A fitted model's guesses (not simulated directly)

lanthanum platinum phosphide LaPt3P in P4mm
functional: ML-r2SCAN
interband ε2 (5 eV): 7.95

TaNi2B2 in I4/mmm
functional: ML-r2SCAN
interband ε2 (2 eV): 19.3